# Surrogate-model predictions for possibly hypothetical materials (not calculations)

Within ML-r2SCAN with spin–orbit coupling, triclinic C6H7FN2S in P-1 is found to have a valence-band linear Rashba/Dresselhaus spin-splitting coefficient of 0.0000 eV Å.

C19H12I2O2S in P-31m was studied in ML-r2SCAN with spin–orbit coupling, where its valence-band linear Rashba/Dresselhaus spin-splitting coefficient equals 0.0000 eV Å.

Within ML-r2SCAN with spin–orbit coupling, triclinic Ca4Ti3Nb6Tl12O31 in P-1 is found to have a valence-band linear Rashba/Dresselhaus spin-splitting coefficient of 0.0000 eV Å.

Within ML-r2SCAN with spin–orbit coupling, tetragonal Th(IO3)4 in P42/n is found to have a valence-band linear Rashba/Dresselhaus spin-splitting coefficient of 0.0000 eV Å.

Within ML-r2SCAN with spin–orbit coupling, monoclinic TeS2O6 in P2/c is found to have a valence-band linear Rashba/Dresselhaus spin-splitting coefficient of 0.0000 eV Å.

monoclinic La10S4Br3Cl3O20 in C2/m was studied in ML-r2SCAN with spin–orbit coupling, where its valence-band linear Rashba/Dresselhaus spin-splitting coefficient equals 0.0000 eV Å.

Within ML-r2SCAN with spin–orbit coupling, triclinic Na2Mo2O7 in P-1 is found to have a valence-band linear Rashba/Dresselhaus spin-splitting coefficient of 0.0000 eV Å.

monoclinic Si16H10F2N2 in P21/c was studied in ML-r2SCAN with spin–orbit coupling, where its valence-band linear Rashba/Dresselhaus spin-splitting coefficient equals 0.0000 eV Å.

trigonal BaSr2Pt3S3O18 in P-31c was studied in ML-r2SCAN with spin–orbit coupling, where its valence-band linear Rashba/Dresselhaus spin-splitting coefficient equals 0.0000 eV Å.

orthorhombic Ag2CdSiSe2S2 in Fmm2 was studied in ML-r2SCAN with spin–orbit coupling, where its valence-band linear Rashba/Dresselhaus spin-splitting coefficient equals 0.1217 eV Å.

Within ML-r2SCAN with spin–orbit coupling, triclinic Ca3AsI2Cl in P-1 is found to have a valence-band linear Rashba/Dresselhaus spin-splitting coefficient of 0.0000 eV Å.

Within ML-r2SCAN with spin–orbit coupling, Sc3InSe6 in Pna21 is found to have a valence-band linear Rashba/Dresselhaus spin-splitting coefficient of 0.0789 eV Å.

triclinic CoC2PO4NH6 in P-1 was studied in ML-r2SCAN with spin–orbit coupling, where its valence-band linear Rashba/Dresselhaus spin-splitting coefficient equals 0.0000 eV Å.

rhombohedral KLaTeS in R-3m was studied in ML-r2SCAN with spin–orbit coupling, where its valence-band linear Rashba/Dresselhaus spin-splitting coefficient equals 0.0000 eV Å.

Within ML-r2SCAN with spin–orbit coupling, rhombohedral Rb2ZrTe3O12 in R-3m is found to have a valence-band linear Rashba/Dresselhaus spin-splitting coefficient of 0.0000 eV Å.

RbNa2Ag3P2 in R-3m was studied in ML-r2SCAN with spin–orbit coupling, where its valence-band linear Rashba/Dresselhaus spin-splitting coefficient equals 0.0000 eV Å.

orthorhombic C5H4IN3O2 in Pnma was studied in ML-r2SCAN with spin–orbit coupling, where its valence-band linear Rashba/Dresselhaus spin-splitting coefficient equals 0.0000 eV Å.

Within ML-r2SCAN with spin–orbit coupling, monoclinic CaHg2Bi2W2O11 in C2 is found to have a valence-band linear Rashba/Dresselhaus spin-splitting coefficient of 0.1551 eV Å.

Lu4AlP3F24 in R3 was studied in ML-r2SCAN with spin–orbit coupling, where its valence-band linear Rashba/Dresselhaus spin-splitting coefficient equals 0.0728 eV Å.

Within ML-r2SCAN with spin–orbit coupling, monoclinic CsNiH4 in C2/c is found to have a valence-band linear Rashba/Dresselhaus spin-splitting coefficient of 0.0000 eV Å.

Within ML-r2SCAN with spin–orbit coupling, Sn10H8Cl4O6Ca in C2/c is found to have a valence-band linear Rashba/Dresselhaus spin-splitting coefficient of 0.0000 eV Å.

TlSnSe3 in P-1 was studied in ML-r2SCAN with spin–orbit coupling, where its valence-band linear Rashba/Dresselhaus spin-splitting coefficient equals 0.0000 eV Å.

rhombohedral K6Zn4O(CO3)6 in R-3 was studied in ML-r2SCAN with spin–orbit coupling, where its valence-band linear Rashba/Dresselhaus spin-splitting coefficient equals 0.0000 eV Å.

Within ML-r2SCAN with spin–orbit coupling, orthorhombic CsReTeCl3 in Ama2 is found to have a valence-band linear Rashba/Dresselhaus spin-splitting coefficient of 0.1073 eV Å.

tetragonal Fr3(SeO4)F in I4/mcm was studied in ML-r2SCAN with spin–orbit coupling, where its valence-band linear Rashba/Dresselhaus spin-splitting coefficient equals 0.0000 eV Å.

Within ML-r2SCAN with spin–orbit coupling, monoclinic LaSe2 in P21/c is found to have a valence-band linear Rashba/Dresselhaus spin-splitting coefficient of 0.0000 eV Å.

Within ML-r2SCAN with spin–orbit coupling, orthorhombic CsAu2NbTe4 in Pna21 is found to have a valence-band linear Rashba/Dresselhaus spin-splitting coefficient of 0.2392 eV Å.

Within ML-r2SCAN with spin–orbit coupling, tetragonal AgCuAl2S4 in I-42m is found to have a valence-band linear Rashba/Dresselhaus spin-splitting coefficient of 0.0762 eV Å.

Within ML-r2SCAN with spin–orbit coupling, monoclinic Al8Ag8Te4Se9S3 in Cm is found to have a valence-band linear Rashba/Dresselhaus spin-splitting coefficient of 0.2703 eV Å.

Within ML-r2SCAN with spin–orbit coupling, CsRb5MgV2I18 in C2/m is found to have a valence-band linear Rashba/Dresselhaus spin-splitting coefficient of 0.0000 eV Å.

LaGd7Nb8O32 in C2 was studied in ML-r2SCAN with spin–orbit coupling, where its valence-band linear Rashba/Dresselhaus spin-splitting coefficient equals 0.0615 eV Å.

Within ML-r2SCAN with spin–orbit coupling, monoclinic SrPtO2 in P21/c is found to have a valence-band linear Rashba/Dresselhaus spin-splitting coefficient of 0.0000 eV Å.